A fitted model's guesses for possibly hypothetical materials (not calculations)

Ca3AlN3 (space group Cmcm) / ML-r²SCAN shifted to the HSE06 gap / ideal solar cell efficiency for a 0.5 μm thick absorber with direct absorption only: 20.5 %